# Estimates from a network trained on simulations for real and hypothetical materials (not calculations)

With ML-r²SCAN, we obtain for LaZnPtCl7F2 [P21/c] a hole mass of 3.6 m_e. Calculations on La₄YTe₇ [C2/m] with ML-r²SCAN+rVV10 yield a bulk modulus of 45.7 GPa. With ML-r²SCAN with HSE06 band edges, we obtain for the interface between PtSn and Cd₂SeTe (001) (remark: this method failed a lab check) an electron barrier of 0.08 eV. With ML-r²SCAN+rVV10, we obtain for amorphous Si52B22Mg16La10 oxynitride with 17% N (remark: a learned potential made the glass) a density of 3.00 g/cm³. Calculations on an Os (0001)/Si-terminated La₂SiO₅ (010) stack with ML-r²SCAN+rVV10 (remark: this method failed a lab check) yield a work of separation of 1.10 J/m². With ML-r²SCAN+rVV10 with HSE06 band edges, we obtain for P4/mbm Mo3B2(100) on F-43m CdSe(100) (remark: this method failed a lab check) an electron barrier of 0.21 eV. With ML-r²SCAN, we obtain for a neutral O monovacancy (V_O) in YbCd₄O(BO₃)₃ [Cm] (O-rich limit) a defect formation energy of 3.75 eV. Calculations on Li vacancy hopping in NaLiS [P4/nmm] (ion charge: 1, path: the easiest) with ML-r²SCAN+rVV10 on a learned potential's paths yield a migration barrier of 0.57 eV. Calculations on CuHg₂InSe₄ [I-4] with ML-HSE yield an estimated band gap of 0.22 eV. Calculations on Os(0001) on NaCl(110) (rock salt structure) with ML-r²SCAN+rVV10 with HSE06 band edges yield an electron barrier of 2.84 eV. Calculations on Ti incorporated on the Al sublattice (Ti_Al) in Sr₃Al₂As₄ [C2/c] (at the chemical potential limit most favorable to the defect) with ML-r²SCAN+rVV10 with HSE06 band edges (remark: further charges may be stable) yield a formation energy with Fermi level in mid gap of 0.81 eV. Calculations on Zn₂O₃S [Pm] with ML-r²SCAN+rVV10 yield a shear modulus of 28.9 GPa.